According to ML-r²SCAN, KBC [No. 2] has a r2SCAN-BTE orientationally averaged lattice thermal conductivity at 300 K in the isotopically pure limit of 22 W m-1 K-1. At the ML-r2SCAN+U level, Ca$_5$Zr$_3$Nb$_2$C$_4$O$_6$ [No. 166] shows a shear modulus of elasticity of 120 GPa. According to ML-r²SCAN, TaVW$_4$ [No. 123] has a Drude plasma frequency of 6.4 eV. According to ML-r2SCAN+rVV10, a 1T-TaS$_2$ contact to single-layer GaSe has a rigid work of separation of 0.3 J/m2. At the ML-r²SCAN level, a single O ↔ C site swap in Si$_{16}$C$_{15}$O [No. 58] (charge: 0) shows a ΔE for site exchange of a nearby atom pair of 1.0 eV. According to ML-r²SCAN, the (10$\bar{1}$0) surface plane of V$_2$AlC [No. 194] has a work function of 4.3 eV. According to ML-HSE06 + spin-orbit coupling, the In$_{0.625}$Ga$_{0.375}$As$_{0.6875}$P$_{0.3125}$–Al$_{0.4375}$In$_{0.5625}$As heterointerface, pseudomorphic on Al$_{0.4375}$Ga$_{0.5625}$As(001) (remark: this method failed a lab check) has a conduction band offset of In$_{0.5625}$Al$_{0.4375}$As with respect to In$_{0.625}$Ga$_{0.375}$As$_{0.6875}$P$_{0.3125}$ of 0.4 eV. According to ML-r²SCAN, Rb$_2$PbZnO$_4$ [No. 82] has a CBM effective mass of 0.4 mₑ. At the ML-r2SCAN+rVV10 level, Bi$_2$GeTe$_4$ [No. 166] (remark: without LO-TO splitting) shows a highest Γ-point phonon frequency of 155 cm-1. According to ML-r2SCAN+rVV10, bismuth aluminum oxide glass (Bi$_{0.85}$Al$_{0.15}$O$_{1.5}$) (remark: a learned potential made the glass) has a ΔE$_f$ of -1.6 eV atom⁻¹. At the ML-r2SCAN with HSE06 band edges level, P on S's site in SrS [Fm-3m] (in the growth that favours it most) (remark: further charges may be stable) shows a formation energy (E$_F$ = E$_g$/2) of 1.0 eV. At the ML-r2SCAN with HSE06 band edges level, the point defect H$_{\mathrm{i}}$ in ordered Cs$_{0.4}$K$_{0.2}$Li$_{0.4}$I [No. 12] (growth conditions giving the lowest defect formation energy) (remark: further charges may be stable) shows a formation energy (E$_F$ = E$_g$/2) of 2.2 eV.